At the ML-r²SCAN level, BaRhNiAl5 (P-1, #2) shows a reflectance (650 nm) of 55 %. According to ML-r²SCAN, Ba2HoPtO6 (Fm-3m) has a reflectance (650 nm) of 12 %. At the ML-r²SCAN level, Ag6Cu5Ge (Immm, #71) shows a reflectance (650 nm) of 80 %. According to ML-r²SCAN, Pt12La3Ge (P4/mmm) has a reflectance (650 nm) of 54 %. According to ML-r²SCAN, Ti2GaP (P21/m, #11) has a reflectance (650 nm) of 52 %. At the ML-r²SCAN level, NbPd2Bi (P4/mmm, #123) shows a reflectance (650 nm) of 57 %. According to ML-r²SCAN, Au6ZnGe2 (C2/m) has a reflectance (650 nm) of 72 %. At the ML-r²SCAN level, SrCaPt2P2 (P-3m1, #164) shows a reflectance (650 nm) of 58 %. According to ML-r²SCAN, Ba2Mg6CaGa (R-3m, #166) has a reflectance (650 nm) of 63 %. At the ML-r²SCAN level, Ba6Al2In8Ag4Ir (Pm, #6) shows a reflectance (650 nm) of 56 %. At the ML-r²SCAN level, Ni5Ge2Te2 (C2/m, #12) shows a reflectance (650 nm) of 59 %. According to ML-r²SCAN, Ag3AuZn2 (C2/m) has a reflectance (650 nm) of 87 %. According to ML-r²SCAN, Si3SbPd3PtPb2 (P-6) has a reflectance (650 nm) of 59 %. According to ML-r2SCAN+rVV10, Sr29Mg14P5N28 (P2, #3) has a reflectance (650 nm) of 17 %. According to ML-r²SCAN, Hf2Au6Ga (C2/m, #12) has a reflectance (650 nm) of 55 %. According to ML-r²SCAN, YMgRhPd (F-43m, #216) has a reflectance (650 nm) of 61 %. According to ML-r2SCAN+rVV10, Ba2SrC6F5 (P3m1, #156) has a reflectance (650 nm) of 20 %. At the ML-r²SCAN level, Zr2NiAl3 (P63/mmc, #194) shows a reflectance (650 nm) of 52 %. According to ML-r²SCAN, MoMnSi4 (P4/mmm) has a reflectance (650 nm) of 44 %. At the ML-r²SCAN level, Ca4Cu (I41/amd, #141) shows a reflectance (650 nm) of 78 %. At the ML-r²SCAN level, Sc3AlPd3C4 (C2/m, #12) shows a reflectance (650 nm) of 49 %. At the ML-r²SCAN level, Y2Al3Si (Pmm2, #25) shows a reflectance (650 nm) of 58 %. At the ML-r²SCAN level, Nb12PdGa3 (Pmmm, #47) shows a reflectance (650 nm) of 65 %. At the ML-r²SCAN level, Sc6CO2Zr2 (C2/m, #12) shows a reflectance (650 nm) of 47 %.